Estimated by a model fitted to DFT

Crystal & Functional & Remark & Result \\
\hline
NiAl (110) deposited on PtSi (210) & ML-estimated r2SCAN+rVV10 & this method has passed no lab check, and failed one on pairs that react & interfacial cleavage energy 2.5 J m-2 \\
Nb$_{2}$B$_{3}$ (010)/YPO$_{4}$ (100) interface & ML-estimated r2SCAN+rVV10 & this method failed a lab check: work of separation & work of separation (WoS) 1.3 J m-2 \\